# Surrogate-model predictions (not calculations)

Calculations on the zinc interstitial in bismuth indium sulfide BiIn3S4 [Cc] with an ML model of the study of a defect (r2SCAN+rVV10, against HSE06's band edges) (remark: further charges may be stable) yield a defect's formation energy in mid-gap, under the growth that favours it of 0.2 eV.

Calculations on the (01-12) 1:2 ordered perovskite Sr3NiTa2O9 surface with ML-DFT (r2SCAN) yield an ionization energy of 5.3 eV.

With ML-DFT (r2SCAN), we obtain for Zn5Co4Ni2Ir3Rh6 [R-3m] an energy of formation of -0.1 eV/atom.

With ML-DFT (r2SCAN), we obtain for the copper tin chromium oxide CuSnCrO5 [C2/c] a hole mass of 2.8 m_e.